These calculated values have been blurred a little, so none is exact

Calculations on the Li_Zn-W_In complex in InGaZnO4 (space group P2/m) (an ordered alloy) with approximate HSE06 yield a (+1/0) level measured from the valence band maximum of 2.57 eV.
With approximate HSE06, we obtain for Y at a site normally held by Hf and Mg occupying one Hf site side by side in monoclinic HfO2 (space group P21/c) (remark: the host may rearrange around Mg_Hf–Y_Hf(+1)) a transition level above valence band (+1/0) of 0.51 eV.